Predictions of a model fitted to DFT for possibly hypothetical materials

[ML-r²SCAN+rVV10] 1L-SnO/Nb(100): unrelaxed work of adhesion = 2.3 J/m2